* Ge2Rh3Se4 [Pbca, orthorhombic]: ML-DFT-r2SCAN cohesive energy 4.37 eV/atom
* AgCoSc2Sn2 [P3m1, trigonal]: ML-DFT-r2SCAN cohesive energy 4.15 eV/atom
* Ti2Cu8Cd2Al4C5 [P-3m1]: ML-DFT-r2SCAN cohesive energy 4.72 eV/atom
* Bi4Ca4InLu [Cmmm, orthorhombic]: ML-r²SCAN+rVV10 cohesive energy 3.47 eV/atom
* Al38MnN39 [Ibca, orthorhombic]: ML-DFT-r2SCAN cohesive energy 5.76 eV/atom
* Ni5SrYZn5 [Pmmm, orthorhombic]: ML-DFT-r2SCAN cohesive energy 3.29 eV/atom
* CuO6SbSe [P-31c, trigonal]: ML-DFT-r2SCAN cohesive energy 3.75 eV/atom
* ZrPt3 [Pm-3m]: ML-r²SCAN+rVV10 cohesive energy 7.08 eV/atom
* InLa5Zn5 [P-6m2, hexagonal]: ML-DFT-r2SCAN cohesive energy 3.03 eV/atom
* B14HfTa4 [P3m1, trigonal]: ML-DFT-r2SCAN cohesive energy 7.21 eV/atom
* Mg2MoPt2Se4Te2 [R3, rhombohedral]: ML-r²SCAN+rVV10 cohesive energy 4.08 eV/atom
* B3Co2Tb [Pnma, orthorhombic]: ML-DFT-r2SCAN cohesive energy 5.83 eV/atom
* Ag3Ni2Ti [C2/m, monoclinic]: ML-DFT-r2SCAN cohesive energy 3.78 eV/atom
* Ag4BiMg5 [P4/mmm, tetragonal]: ML-DFT-r2SCAN cohesive energy 2.40 eV/atom
* Ag3Au3Ga2Pd [P-62m, hexagonal]: ML-DFT-r2SCAN cohesive energy 3.34 eV/atom
* ZnOs3O [Pm-3m]: ML-DFT-r2SCAN cohesive energy 5.55 eV/atom